Neural-network predictions for materials that may not exist (not calculations):

We ran ML-r²SCAN with HSE06 band edges on a Hf5Ge3/AlGaN2 (10-10) Schottky contact (remark: this method failed a lab check) and found that its electron barrier is 1.46 eV. We ran ML-r²SCAN+rVV10 with HSE06 band edges on the TaN (110)/WSi2N4 monolayer junction (remark: this method failed a lab check) and found that its electron barrier is 0.46 eV. We ran ML-r²SCAN+U and HSE06 on monoclinic Cu4Fe2O5 (C2) and found that its static dielectric constant is 9.8. We ran ML-r²SCAN on the crystalline V3TiN4/a-Al2O3 interface (remark: a learned potential made the glass) and found that its unrelaxed work of separation is 1.14 J/m². When orthorhombic Zr6Mo5Pd (Immm) is calculated with ML-r²SCAN, the formation energy is -0.12 eV per atom. We ran ML-r²SCAN on monoclinic Ag5Au3Si2 (P21/m) and found that its plasma frequency is 4.67 eV. We ran ML-r²SCAN+rVV10 with HSE06 band edges on Im-3m W(100) on R-3c TeO3(0001) (remark: this method failed a lab check) and found that its electron barrier is -0.27 eV. We ran ML-r²SCAN+rVV10 on tetragonal HfO2 (101) with a Ti5Si4 (001) overlayer (remark: this method failed a lab check) and found that its work of separation is 1.89 J/m².